| Compound | Symmetry | Method | Longitudinal sound velocity [km s⁻¹] |
|---|---|---|---|
| monoclinic GaCu2Ca8 | No. 12 | ML-r2SCAN meta-GGA | 4.2 |